# Properties predicted by machine learning for known or invented materials

compound	theory	remark	contact angle [°]
Au(001) on PbO(001) (litharge structure)	ML-r2SCAN+rVV10	this method failed a lab check	118
scheelite-structured CaWO4(001)–NiAl(110) interface	ML-r2SCAN+rVV10	this method failed a lab check	137
TiO2-terminated cubic perovskite-structured SrTiO3(001)–Au(111) interface	ML-r2SCAN+rVV10	this method failed a lab check	109
lithiophosphate-structured Li3PO4(010)–Nb(110) interface	ML-r2SCAN+rVV10	this method failed a lab check	134
scheelite-structured HfGeO4(001)–Fe(110) interface	ML-r2SCAN+rVV10	this method failed a lab check	110
In(101) on Si-ended Mo5Si3(110) (W5Si3 structure)	ML-r2SCAN+rVV10	this method failed a lab check	0
ζ-Fe2N-structured Mo2C(111)–Pt(001) interface	ML-r2SCAN+rVV10	this method failed a lab check	38
rutile-structured RuO2(101)–Fe(110) interface	ML-r2SCAN+rVV10	this method failed a lab check	73